Estimates, from a fitted model

Columns: ML-estimated linear thermal expansion coefficient [ppm/K]; ML-estimated formation enthalpy [eV per atom]; ML-estimated thermal conductivity [W/(m K)]; ML-estimated modulus of compression [GPa]; ML-estimated Debye θ [K]
Pr2Tc2O7 = 8.7, -2.72, 3.38, 166, 451
LaLiSb2 = 16.9, -1.01, 15.1, 54, 249
Ca4YB3S10 = 11.0, -1.59, 1.41, 48.8, 340
BrCl = 50.4, -0.12, 1.24, 7.5, 128
LuMo2O8Rb = 16.3, -2.50, 2.35, 39.2, 251
La2As4O13 = 7.6, -2.23, 3.83, 110, 414
La0.08Nd0.92 = 12.3, -0.05, 9.0, 32.0, 157
Ca2F7Rh = 17.5, -3.24, 2.04, 65, 385
FeSi0.932Ge1.398 = 12.8, -0.17, 5.8, 142, 490
Al4Ge3O12 = 3.8, -2.76, 8.3, 129, 625
Br3NaSr = 35.1, -2.22, 0.74, 21.0, 174
F2Tc = 11.1, -1.93, 6.8, 97, 313
Ge0.8P0.2 = 8.9, -0.01, 6.5, 56, 320
Ti3Si0.77Ge0.23C2 = 9.1, -0.89, 35.0, 179, 761
Au2C10Cs8Pd3 = 21.5, -0.02, 1.51, 24.8, 147
LaLiSe2 = 17.4, -1.95, 1.71, 44.3, 242
B4GdLaO13Sr4 = 9.7, -3.31, 1.73, 100, 423
Y0.02Mg2.98Sb2 = 22.3, -0.49, 1.60, 38.6, 226
Ge4Sr = 15.9, -0.30, 9.3, 56, 267
PrIn2Ag = 16.9, -0.49, 16.9, 66, 218
LiFe(MoS4)2 = 14.2, -0.68, 2.92, 31.8, 267
Cd3.49Eu0.009Ca0.001As2 (#164) = 16.3, -0.11, 1.40, 56, 180
Mo3N = 6.5, -0.23, 18.5, 303, 417
Co4GaO8Rb = 11.2, -1.58, 4.23, 132, 415